Approximate values from a learned model (not calculations):

formula; space group; system; functional; remark; result
Ag2GeS2Se; Cmc21; (510) surface, from the bulk band edges; ML-DFT-HSE06; -; valence band maximum below the vacuum level 6.2 eV
BiTmO3; R3c; -; ML-DFT-r2SCAN; without LO-TO splitting; highest-frequency Γ mode without LO–TO splitting 627 cm^-1
Cu3PSe2S2; Pmn21; -; ML-DFT-r2SCAN; -; static dielectric constant κ 12
Cu6HfSc; Pmm2; -; ML-DFT-r2SCAN; -; rigidity modulus 44 GPa